Machine-learning estimates, not calculations

We ran estimated r2SCAN+rVV10 on orthorhombic GeSe(100) covered by monoclinic MgWO4(010) and found that its work of separation is 0.33 J/m².

We ran estimated r2SCAN+rVV10 on monoclinic CaGa4O7(110) covered by α-Pt2Si(101) (remark: this method failed a lab check: work of separation) and found that its work of separation is 1.63 J/m².